Neural-network predictions for real and hypothetical materials (not simulated directly)

We ran ML-r²SCAN+rVV10 on the (001) face of orthorhombic GeIrTe in #61 and found that its ionization potential is 5.2 eV.
We ran ML-r²SCAN+rVV10 on the (010) surface of Zn32Co8Se5S35 in Pnnm and found that its ionization potential is 5.5 eV.
When the (001) face of orthorhombic KO₆Sb₂Ta in #25 is calculated with ML-DFT (r2SCAN), the ionization potential is 4.8 eV.
We ran ML-DFT (r2SCAN) on the (101̄0) face of trigonal BaO₉Rb₂Ru₂U in #165 and found that its ionization potential is 3.3 eV.
We ran ML-r²SCAN+rVV10 on the (112) face of tetragonal As₂GdLaO₂Zn₂ in #99 and found that its ionization potential is 3.9 eV.
When the (100) surface of ThTaN3 in Pnma is calculated with ML-DFT (r2SCAN), the ionization potential is 5.0 eV.
We ran ML-DFT (r2SCAN) on the (131̄) face of monoclinic zinc thioaluminate in #9 and found that its ionization potential is 6.5 eV.
We ran ML-DFT (r2SCAN) on the (100) face of triclinic BaCaH₄ in #2 and found that its ionization potential is 4.8 eV.
We ran ML-r²SCAN+rVV10 on the (102) face of orthorhombic barium hydride and found that its ionization potential is 4.7 eV.
When the (101) face of tetragonal MgMo₂O₆ in #136 is calculated with ML-DFT (r2SCAN), the ionization potential is 5.7 eV.
We ran ML-r²SCAN+rVV10 on the (112̄0) face of hexagonal ISbW in #186 and found that its ionization potential is 4.7 eV.
When the (0001) face of rhombohedral InO₃Tl in #148 is calculated with ML-DFT (r2SCAN), the ionization potential is 6.8 eV.
We ran ML-DFT (r2SCAN) on the (011) surface of Rb2BaI4 in P21/m and found that its ionization potential is 5.8 eV.
We ran ML-r²SCAN+rVV10 on the (10-11) surface of Hg3As4O12Cl2 in R-3 and found that its ionization potential is 7.8 eV.
We ran ML-DFT (r2SCAN) on the (311) surface of Ag2HfSiO5 in Fmmm and found that its ionization potential is 5.9 eV.
When the (110) surface of Zn3MoN4 in Pmn21 is calculated with ML-DFT (r2SCAN), the ionization potential is 5.7 eV.
When the (0001) face of rhombohedral Ho₂SrTe₄ in #166 is calculated with ML-r²SCAN+rVV10 (remark: 4f levels left out), the ionization potential is 6.2 eV.
When the (101) face of monoclinic BeBr₈Cs₃KRb₂ in #10 is calculated with ML-r²SCAN+rVV10, the ionization potential is 5.6 eV.
When the (010) face of orthorhombic perovskite gadolinium orthogallate is calculated with ML-DFT (r2SCAN), the ionization potential is 5.9 eV.
We ran ML-r²SCAN+rVV10 on the (11-1) surface of GeTiO4 in P2/c and found that its ionization potential is 7.9 eV.
When the (0001) face of trigonal CsLi₂LuNb₂O₈ in #164 is calculated with ML-DFT (r2SCAN), the ionization potential is 6.1 eV.
When the (001) surface of Sn2MgO3 in Pnma is calculated with ML-DFT (r2SCAN), the ionization potential is 4.7 eV.
We ran ML-DFT (r2SCAN) on the (211) face of cubic N₂RbTa in #227 and found that its ionization potential is 3.0 eV.
When the (100) face of cubic Eu₂O₇Ti₂ in #227 is calculated with ML-DFT (r2SCAN), the ionization potential is 5.5 eV.